Learned estimates of DFT results for real and hypothetical materials (not simulated directly):

At the ML-r2SCAN+rVV10 level, Cl$_3$H$_{11}$O$_2$PbSi$_7$ (No. 2) shows a m$_e$* (DOS) of 2.28 m₀.
According to ML-r2SCAN, B$_3$Mo$_3$Ti$_2$ (No. 12) has a density of states at the Fermi energy of 0.415 per eV per atom.